Machine-learning estimates, not calculations

ML-r2SCAN+rVV10 predicts that rhombohedral BaSnF6 (10-10) on a cubic NaF (100) substrate has a work per unit area to separate the interface into two free surfaces of 0.3 J m⁻².